Estimates, from a fitted model

# ML-estimated dielectric constant ε_∞; ML-estimated dielectric constant; ML-estimated bulk modulus [GPa]
K$_8$BaPb$_2$O$_7$: 3.34, 10, 31
YCsP2O7: 2.54, 7.3, 45
Br$_3$CrIRb: 3.84, 5.9, 13
Sb(RhO$_2$)$_3$ (C2): 8.9, 14, 190
MnTaO$_4$: 5.4, 20, 170
Mg$_3$Si$_2$: 15.1, 22, 58
Na$_3$Hf$_3$N$_{10}$: 5.2, 17, 80
NaGaSe$_2$: 5.4, 12, 31
CoBiI2Br3: 5.4, 8, 13
SnNCl: 4.60, 11, 40
HoFe3B4O12: 4.02, 14, 180
FeNiF$_4$: 2.24, 6.0, 100
BaNaReO$_5$: 3.88, 14, 55
Ba$_{0.95}$Sr$_{0.05}$O: 3.82, 49, 75
DyCl$_{2.7}$F$_{0.3}$: 3.43, 10, 41
TeAsIr: 17.3, 22, 160
ZrNH$_{0.5}$Cl$_{0.5}$: 6.0, 16, 74
Ba2Ca2Ga12O22: 3.16, 11, 100
Dy3Al5O12: 3.30, 11, 190
Mn$_2$Se$_3$O$_8$: 3.48, 9, 42
Cs$_4$Fe$_2$O$_5$: 3.56, 11, 38
Fe$_{0.8924}$Mn$_{0.0276}$O: 6.7, 22, 160
Cl$_{20}$O$_{19}$Rh$_8$: 5.7, 6.3, 34
Cu$_2$NCl: 5.5, 8, 47
ScAsO$_4$: 3.75, 12, 170
Ru$_{0.97}$Fe$_{0.03}$S$_{1.9}$ (Pa$\bar{3}$): 13.4, 17, 190
SbZn$_3$BS$_3$: 7.2, 11, 76
H$_6$Te: 3.55, 5.8, 5.4
La$_4$TaMn$_3$P$_3$O$_7$: 7.4, 27, 100
LuTiO$_3$: 4.39, 15, 170
HNbGeO$_5$: 3.86, 18, 69
PtBr$_4$: 5.8, 5.5, 16